- Na8As2Te (space group P63/m, no. 176), temperature: 300: ML-r2SCAN+rVV10 mean κ_lat at 300 K with no phonon–isotope scattering (r2SCAN phonon BTE) 0.83 W/mK
- Sc4Pd3PtO14 (space group R3m, no. 160): ML-r²SCAN mean κ_lat at 300 K with no phonon–isotope scattering (r2SCAN phonon BTE) 7.8 W/mK
- Dy3Sb5O12 (space group I-43m), at 300 K: ML-r²SCAN lattice thermal conductivity κl in the absence of isotopic disorder 1.50 W/mK
- Ba6Y2Ge2W3O22 (space group R-3m), at 300 K: ML-r²SCAN lattice thermal conductivity κl in the absence of isotopic disorder 2.88 W/mK
- BaCd12Si4Te7As8 (space group R3m, no. 160): ML-r2SCAN+rVV10 mean κ_lat at 300 K with no phonon–isotope scattering (r2SCAN phonon BTE) 1.41 W/mK
- RbPdCr2O8 (space group P-3), at 300 K: ML-r²SCAN lattice thermal conductivity κl in the absence of isotopic disorder 1.94 W/mK
- ordered Sn0.5Ge0.5N (space group Pna21, no. 33), temperature: 300: ML-r²SCAN mean κ_lat at 300 K with no phonon–isotope scattering (r2SCAN phonon BTE) 20.8 W/mK
- ZnInAlTe3Se (space group P1, no. 1): ML-r2SCAN+rVV10 mean κ_lat at 300 K with no phonon–isotope scattering (r2SCAN phonon BTE) 5.1 W/mK
- TiSbO4 (space group P-1, no. 2), for T = 300 K: ML-r2SCAN+U lattice thermal conductivity κl in the absence of isotopic disorder 2.62 W/mK
- ordered Hf0.25Ti0.75S2 (space group R-3m, no. 166), for T = 300 K: ML-r2SCAN+rVV10 lattice thermal conductivity κl in the absence of isotopic disorder 5.7 W/mK
- KLa2AgS4 (space group C2/c, no. 15), for T = 300 K: ML-r²SCAN lattice thermal conductivity κl in the absence of isotopic disorder 1.04 W/mK
- SrHfSnS5 (space group Cmc21, no. 36), temperature: 300: ML-r²SCAN mean κ_lat at 300 K with no phonon–isotope scattering (r2SCAN phonon BTE) 1.46 W/mK